We used a machine-learned model to estimate what the named method would give for every value below; these are not calculations or measurements. Some random noise has been added.

Density functional theory with ML-HSE06 hybrid DFT puts the pair binding energy (neutral defects, positive if bound) for the Co-Sc pair (Co_Ge–Sc_i) in zinc-blende Si0.5Ge0.5 (F-43m, an ordered alloy) at about 2.42 eV.
The ML-HSE06 hybrid DFT functional places the binding energy (positive if they attract) (between neutral defects) for Pt on Ge's site next to Ru on Si's site in zinc-blende SiGe (F-43m, an ordered alloy) at 0.3 eV.
Entry for the N3V complex in diamond-cubic Ge (Fd-3m) with the Ag interstitial attached (remark: all defects neutral): ML-HSE06 hybrid DFT stepwise interstitial binding energy = 3.2 eV.
The predicted Eb for neutral pair from neutral constituents (positive if bound) for the Fe(Ge)-N(Ge) complex in diamond-cubic germanium, using ML-HSE06 hybrid DFT, is about 1.9 eV.
If you need the overall binding energy for a cluster of three P and one Bi substituted next to a vacancy in Si (remark: all defects neutral), ML-HSE06 hybrid DFT gives 7.1 eV.
If ML-HSE06 hybrid DFT is used for a pair made of boron in an interstitial position and iron on the germanium site in zinc-blende SiGe (alloy in an ordered configuration), the resulting binding energy (neutral defects, positive means attraction) is 2.56 eV.
The ML-HSE06 hybrid DFT value of the binding energy Eb for neutral defects (> 0 is attractive) for a defect pair of a silver interstitial and a silver interstitial (Ag_i–Ag_i) in α-germanium is 0.7 eV.
System: Mo on Si's site next to Na on Si's site in diamond cubic Si (Fd-3m); functional: ML-HSE06 hybrid DFT; E_b (positive if bound) for neutral defects: 1.6 eV.
Estimated attachment energy (one extra neutral interstitial joining a neutral cluster, positive if bound) for diamond cubic Si (Fd-3m) containing an interstitial vanadium atom attached to a complex of one vacancy and four S on adjoining lattice sites (ML-HSE06 hybrid DFT): 0.4 eV.
Within ML-HSE06 hybrid DFT, the association energy for neutral pair from neutral constituents (> 0 is attractive) for Ni on Ge's site next to Sr on Ge's site in diamond-cubic Ge (Fd-3m) comes to about 1.8 eV.
The ML-HSE06 hybrid DFT number for the binding energy for neutral defects (isolated defects minus complex) of the Zn-S pair (Zn$_{\mathrm{i}}$–S$_{\mathrm{i}}$) in silicon (Si) is 1.3 eV.
With ML-HSE06 hybrid DFT, the overall binding energy for a vacant site bordered by one N and three Be in substitutional positions in silicon-I (remark: all defects neutral) is about 7.20 eV.
This section concerns a complex of one vacancy and one Se and three Te on adjoining lattice sites in diamond cubic Si (#227), whose total neutral-cluster binding energy in ML-HSE06 hybrid DFT is 10.6 eV.
